Estimates, from a fitted model

Each compound, then its ML-estimated band gap [eV]
Na₂.₅₅Ag₀.₄₅Fe₂P₃O₁₂: 2.28
Er0.05Dy0.95I3: 3.36
RbInTe₂: 1.88
Rb₁.₅₆Ni₀.₄Ti₇.₆O₁₆: 2.77
Ag₃HS: 1.42
Ni₂PH₄CS₃N: 1.89
C₂₄H₅₆BiBr₉Ge₄: 3.08
NdRhSe₂O: 0.73
BiSe₃Si: 0.74
ZnSb₂: 0.62
Nd₃V₃SnP₂O₁₉: 3.20
Sr2Ge2BSbS8: 2.67
Tl₂In₂Se₀.₉Te₀.₁S₃: 2.24
Cr₇GeSe₅I: 1.21
La3ClO4 (C2/c): 5.20
RbNb₄Br₁₁: 0.69
CaTa₁.₈Nb₀.₂Bi₂O₉: 3.94
In₀.₉₅Al₀.₀₅Ga₃N₄: 2.56
As₃PS₅: 2.46
YCr₀.₂₉Fe₀.₇₁O₃: 1.86
Sr₀.₇₅Cd₂.₂₅La₃Mg₆O₁₄: 4.46
Sb₀.₅₄Bi₀.₄₆SeI: 1.44
Bi₀.₅₇Sb₁.₄₃Se₂.₇₃S₀.₂₇: 0.98
Ca₄Mn₂H₂₂CO₂₀: 3.95
NaAg₂SbS₄: 2.20
Ba2Al11Ga3S23: 3.71
MgFeAl0.4Ga3.6O8: 3.12
Ga₆SbTe₁₀: 1.02
TlAgS2: 1.31
Cs₂Sn₂Hg₃S₈: 2.60
trigonal Sr₃CaTa₂O₉ (P-3m1): 4.56
TaAuS4: 1.09